Values estimated by a neural network for known or invented materials (not calculations).

We ran ML-r²SCAN on ScYInAl (Pmmm, No. 47) and found that its plasma frequency is 3.8 eV.
We ran ML-HSE06 + spin-orbit coupling on CdSe/InAs, strained to CdTe (001) (remark: this method failed a lab check) and found that its electron barrier from the first layer into the second is -0.5 eV.
When Cs2CuPS4 (Fddd, No. 70) is calculated with ML-r²SCAN, the mean lattice thermal conductivity with one isotope of each element at 300 K by the Boltzmann equation in r2SCAN is 0.6 W/(m K).
We ran an ML model of the study of a defect (r²SCAN, against HSE06's band edges, with one trapped carrier's self-interaction removed) on a Li interstitial defect in ordered Mg0.25Zn0.75O (P3m1, No. 156) (remark: further charges may be stable) and found that its defect's formation energy in mid-gap, under the growth that favours it is -0.2 eV.
We ran ML-r²SCAN+U and HSE06 on monoclinic LiV2(PO4)3 and found that its static permittivity is 10.
We ran ML-GGA-PBEsol on NbAg2 (Cmme) and found that its bulk modulus is 135 GPa.
When KBe2Tl3Ag3F11 (C2, No. 5) is calculated with ML-r²SCAN, the hole mass is 6 m_e.
When RhGa on ZnSe(110) is calculated with ML-r²SCAN, the interface energy is 1.2 J/m².
We ran ML-r²SCAN+rVV10 with HSE06 band edges on Dy2O3(110) deposited on trigonal SiO2(10-10) (remark: 4f levels left out) and found that its valence offset (film less substrate) is 1.0 eV.
When amorphous Zn48Sn31Ga15S6 oxide is calculated with ML-r²SCAN+rVV10 (remark: a learned potential made the glass), the density is 5.8 g/cm³.
We ran ML-DD-RSH-CAM on a B substitutional in silicon (P6_3/mmc, No. 194) (remark: further charges may be stable) and found that its transition level above valence band (0/-1) is 0.0 eV.
We ran ML-r²SCAN+rVV10 with HSE06 band edges on Bi2TeO6(010) deposited on IrSb3(110) and found that its valence offset (film less substrate) is -2.5 eV.